Values estimated by a neural network for known or invented materials (not first-principles results):

When N12H10O4Te2 (#2) is calculated with ML-r2SCAN+rVV10, the valence-band hole effective mass is 4.0 m₀.